Estimated by a model fitted to DFT

{"compound": "Pnma NiGe(001) on Pm-3m NiAl(110)", "method": "ML-predicted r2SCAN+rVV10", "interfacial work of separation [J m-2]": 2.44}
{"compound": "La(001) on PbO(001) (litharge structure)", "method": "ML-predicted r2SCAN+rVV10", "remark": "this method failed a lab check: a work of adhesion's change between two substrates", "interfacial work of separation [J m-2]": 0.66}
{"compound": "SrMg2Bi2(10-11) with a hexagonal CdSe(10-10) overlayer", "method": "ML-predicted r2SCAN+rVV10", "interfacial work of separation [J m-2]": 0.55}
{"compound": "Pb2O3(100) with a PrMg(110) overlayer", "method": "ML-predicted r2SCAN+rVV10", "remark": "this method failed a lab check: work of separation", "interfacial work of separation [J m-2]": 3.35}